formula & functional & remark & per-atom formation energy [eV atom⁻¹] \\
\hline
melt-quenched amorphous (HfO2)0.442(TiO2)0.395(La2O3)0.163 & ML-r2SCAN+rVV10 & a learned potential made the glass & -3.64 \\
amorphous Ta39Hf31Si30 oxide & ML-r2SCAN+rVV10 & a learned potential made the glass & -3.19 \\
melt-quenched amorphous As41Sb23Te24Se12 (at.%) & ML-r2SCAN+rVV10 & a learned potential made the glass & 0.05 \\
melt-quenched amorphous Zr0.37Hf0.29Al0.22Si0.12O0.887N0.669 & ML-r2SCAN+rVV10 & a learned potential made the glass & -2.61 \\